Estimates, from a fitted model

For each compound: ML-estimated band gap [eV]; ML-estimated formation enthalpy [eV/atom]; ML-estimated volume per atom [Å³]
ZnTmCsS<sub>3</sub> = 3.3 -1.78 26
HgAgAs0.9Sb0.1S3 = 1.9 -0.20 22
MnO<sub>0.01</sub>Se<sub>0.99</sub> = 3.2 -0.83 24
orthorhombic CuBa<sub>2</sub>Ge<sub>2</sub>Cl<sub>2</sub>O<sub>6</sub> (Cmce, orthorhombic) = 2.9 -2.26 18.0
Zn<sub>3</sub>Tl<sub>2</sub>Se<sub>4</sub> = 2.0 -0.65 25
Ti0.5Ge0.5O2 = 3.5 -2.60 10.1
Na<sub>2</sub>Hg<sub>3</sub>Si<sub>2</sub>O<sub>8</sub> = 3.3 -1.84 13.6
AgBr0.2I0.8 = 2.5 -0.34 32
NiSeS<sub>2</sub>Cl<sub>5</sub> = 2.0 -0.55 25
PbZn<sub>2</sub>O<sub>4</sub> = 2.1 -1.43 12.3
CuBa<sub>2</sub>O<sub>6</sub> = 1.3 -1.62 14.5
TlHgP2Se6 = 1.9 -0.24 26
Ag<sub>2</sub>ZnSn<sub>0.46</sub>Si<sub>0.54</sub>S<sub>4</sub> = 2.5 -0.56 22
SrMgPCl = 2.4 -1.73 25
cubic Bi<sub>2</sub>HgTe<sub>4</sub> (Fd-3m, cubic) = 0.21 -0.21 33
tetragonal Zr<sub>0.94</sub>Ge<sub>0.06</sub>O<sub>2</sub> (P4<sub>2</sub>/nmc, tetragonal) = 5.5 -3.70 11.2
Mo<sub>0.69</sub>W<sub>0.31</sub>S<sub>0.86</sub>Se<sub>1.14</sub> = 1.7 -0.83 19.2
In<sub>0.5141</sub>B<sub>0.0159</sub>Ga<sub>0.37</sub>Al<sub>0.1</sub>As = 0.9 -0.33 25
MnPr2CoO6 = 1.2 -2.80 11.6
Na<sub>1.96</sub>K<sub>0.04</sub>SO<sub>3</sub> = 6.0 -1.90 13.3
Al<sub>3</sub>GdS<sub>6</sub> = 2.9 -1.60 21
CuTiK<sub>2</sub>Se<sub>4</sub> = 1.6 -1.12 28
ZnY<sub>2</sub>Se<sub>4</sub> = 1.8 -1.76 26
AgZn<sub>0.15</sub>Cd<sub>0.85</sub>PS<sub>3</sub> = 2.5 -0.44 21
Na6ZnO4 = 3.4 -1.58 13.8
Na<sub>2</sub>In<sub>0.5</sub>Ga<sub>1.5</sub>GeSe<sub>6</sub> = 2.5 -0.82 27
LiCrSe2 = 0.9 -1.02 18.2
Cu<sub>1.92</sub>O<sub>0.96</sub>N<sub>0.096</sub>B<sub>0.024</sub> = 2.4 -0.52 13.0
K<sub>2</sub>Te<sub>0.75</sub>S<sub>0.25</sub>I<sub>6</sub> = 1.5 -0.74 41
Cd<sub>0.6</sub>Ba<sub>0.4</sub>SnP<sub>2</sub> = 1.3 -0.39 26
Sr2La2S2O3 = 3.7 -3.17 21
Se0.92S0.08 = 1.9 0.02 27